A fitted model's guesses for known or invented materials.

With ML-r²SCAN, we obtain for tetragonal Mg3Pt12Bi in P4/mmm, No. 123 a plasma frequency ω_p of 3.69 eV.